Estimated by a model fitted to DFT

P on Si's site next to interstitial K in diamond cubic Si (space group Fd-3m) was studied in surrogate HSE06, where its complex binding energy, P_Si(+1) + K_i(+1) + 2 e⁻ → P_Si–K_i(0) equals 0.08 eV.